Calculated results with some random noise added

When B on Si's site next to C on Si's site in beta-Si3N4 in P63/m is calculated with approximate HSE06 (remark: some electrons of B_Si–C_Si(-4) may be the host's own; B_Si–C_Si(-4) may not be converged), the ε(-3/-4) referenced to the valence band edge is 4.57 eV.
When N on O's site in alpha-Al2O3 in R-3c is calculated with approximate HSE06, the ε(+1/0) referenced to the valence band edge is 1.5 eV.